Machine-learning estimates, not calculations

formula & system & method & fixed-charge binding energy (q = +4) [eV] \\
\hline
wurtzite AlN & As on the N site next to Cl on the N site & surrogate HSE06 & -1.32 \\